La2ScRh3In4 in P-6m2 by ML-DFT-r2SCAN -> intraband plasma frequency 3.34 eV
tetragonal Cu2FeGeO4 in I-42m, neutral iron vacancy, Fe-rich limit by ML-DFT-r2SCAN -> energy of formation 1.16 eV